# Values estimated by a neural network for real and hypothetical materials (not calculations)

ML-r2SCAN+rVV10 run on LuAgSSe (space group No. 186) (remark: without LO-TO splitting) finished: highest Γ-point phonon frequency = 301 1/cm
ML-r2SCAN+rVV10 run on bilayer TiSiTe (remark: this method failed a lab check) finished: work of separation = 0.459 J m⁻²
ML-r2SCAN run on Y6AuTe5 (space group P-3m1), (0001) surface finished: vacuum work function = 3.92 eV
ML-r2SCAN run on InAlAs2(110)–La3Se4 interface finished: interfacial energy σ = 0.53 J m⁻²
ML-r2SCAN run on SrGaGeF (space group P3m1), temperature: 300 finished: r2SCAN-BTE orientationally averaged lattice thermal conductivity at 300 K in the isotopically pure limit = 4.7 W/m-K
ML-HSE06 run on Ge16H15N5O (space group P-1) finished: estimated bandgap = 2.08 eV
ML-r2SCAN+rVV10 run on La3NaSiO7 (space group P63) finished: hole mass = 4.1 m0
ML-r2SCAN run on GaN(0001)–Rh2P interface finished: interfacial energy σ = 1.90 J m⁻²
ML-r2SCAN, quasi-harmonic to first order run on BiCd23Hf6 (space group No. 139) finished: r²SCAN orientation-averaged coefficient of linear thermal expansion at 300 K = 17.0 ppm/K
ML-r2SCAN run on Mn2CaO5 (space group No. 63), (021) face finished: γ_surf = 0.88 J m⁻²
ML-BEEF-vdW, on RPBE's structures run on In4As6Se18 (space group No. 14), (100) face finished: BEEF-vdW hydrogen adsorption energy E_ads = 0.48 eV
ML-r2SCAN run on amorphous Si86Sc7Ti7 oxide (remark: a learned potential made the glass) finished: estimated energy gap including band tails = 3.84 eV
ML-r2SCAN run on a-Al0.35Mg0.29Sn0.23Zn0.13O1.4 (remark: a learned potential made the glass) finished: static k value = 11.2
ML-r2SCAN+rVV10 run on Ti2CCl2/ML WSe2 junction finished: rigid work of separation = 0.29 J m⁻²
ML-r2SCAN run on a-B0.58Si0.34Ti0.08O1.71 (remark: a learned potential made the glass) finished: static k value = 4.05
ML-r2SCAN+U run on Y24Gd7VO48 (space group P1) finished: bulk modulus = 144 GPa
ML-r2SCAN+rVV10 with HSE06 band edges run on film of CoGa(110) on cubic GaN(110) (remark: this method failed a lab check) finished: n-type Schottky barrier = 0.98 eV
ML-r2SCAN run on PtGe3GaO5 (space group R3m) finished: enthalpy of formation = -1.36 eV per atom
ML-r2SCAN+rVV10 run on Cd5SeS4 (space group I-4m2), neutral S vacancy, S-rich finished: energy of formation = 2.95 eV
ML-r2SCAN+rVV10 run on RbCaNbS4 (space group P21/m) (remark: without LO-TO splitting) finished: highest Γ-point phonon frequency = 467 1/cm
ML-HSE06 run on amorphous silicon aluminum oxynitride (Al/(Si+Al) = 0.08, N/(N+O) = 0.26) (remark: a learned potential made the glass) finished: estimated energy gap including band tails = 4.91 eV
ML-r2SCAN+rVV10 run on AlAs (space group F-43m), neutral Al vacancy, Al-rich finished: energy of formation = 4.71 eV
ML-r2SCAN+rVV10 with HSE06 band edges run on film of ScAl3(100) on InGaP2(112) [zincblende (110)] (remark: this method failed a lab check) finished: n-type Schottky barrier = 0.84 eV
ML-r2SCAN run on MgTiO3 (space group R3c), (10-14) surface finished: γ_surf = 1.55 J m⁻²